Ag3Mg6Nd3Pd2Pt4 in Amm2, #38; ML-r2SCAN; σ_abs/V for a small spherical nanoparticle in water at λ = 700–1350 nm 4.47 μm²/μm³
Ba3Fe6Pd3Pt2Si12 in R3m, #160; ML-r2SCAN; imaginary part of the interband dielectric function at 1.25 eV 24.3
Al5MgPt2 in Immm, #71; ML-r2SCAN; imaginary part of the interband dielectric function at 1.5 eV 26.0
O5SiSr3 in P2_12_12, #18; ML-r2SCAN+rVV10; hole DOS effective mass 8.2 m_e
BiP2SSc4 in P3m1, #156; ML-r2SCAN (remark: probably metallic, and in good metals electrons carry most of the heat); κ_ph,min 0.91 W m⁻¹ K⁻¹
Mg7Sc7In5Ni42Sn7 in P4/mmm; ML-r2SCAN; characteristic Debye temperature Θ 407 K
body-centered tetragonal indium(001) deposited on rhombohedral copper aluminum oxide (01-12); ML-r2SCAN+rVV10; minimum distance across the interface d_min 2.60 Å
Ag2Cd(WO3)2 in R-3; ML-r2SCAN; averaged LO-phonon energy E_LO 39.3 meV
Ag6AlAu4Sr2Ti3 in P-43m, #215; ML-r2SCAN; electronic DOS g(E_F) 0.591 per eV per atom
Al2BaC2 in Amm2, #38; ML-r2SCAN shifted to the HSE06 gap; refractive index along the c axis at 589 nm 3.41
Zr6RhPt in I4/mmm; ML-r2SCAN; sound velocity v_T (shear mode) 2.44 km/s
BiBrCl2 in C2/m, #12; ML-r2SCAN+rVV10; CB1–CB2 separation 0.28 eV
As3Ca4O16P3 in C2/m, #12; ML-r2SCAN+U and HSE06; α_e 33.9 Å³ per formula unit
Y4AsPTe2 in P2/m; ML-r2SCAN+rVV10; imaginary part of the interband dielectric function at 1.5 eV 3.93
AsSeTe in C2/m, #12; ML-r2SCAN+SOC; valence-band spin splitting 0.00 meV
GaLaTa in P4/nmm, #129; ML-r2SCAN; resistivity–mean free path product along the worst axis 85 ×10⁻¹⁶ Ω m²
GePb4Se5 in R-3m, #166; ML-r2SCAN+rVV10; ρ_calc 7.77 g cm⁻³
HfTiNbAu in P4mm; ML-r2SCAN; imaginary part of the interband dielectric function at 3 eV 14.3
BaCaAg2Ga2 in P-3m1; ML-r2SCAN; Fermi-level density of states 0.74 per eV per atom
Cl6GeLi2Mg in P1, #1; ML-r2SCAN+rVV10; CB1–CB2 separation 0.48 eV
SrMg2NiMoF12 in Cmm2, at 300 K; ML-r2SCAN+U; median phonon MFP for thermal transport 5.8 nm
CCoGa3W3 in P1, #1; ML-r2SCAN; bulk modulus −V(∂P/∂V) 207 GPa
melt-quenched amorphous In0.39Ga0.3Sn0.18Ge0.13O1.655; ML-r2SCAN with HSE06's shift (remark: a learned potential made the glass; this method failed a lab check); n at 633 nm 2.002
Ni2Se5Sr8Te5 in Cm, #8; ML-r2SCAN; largest local moment 1.28 μ_B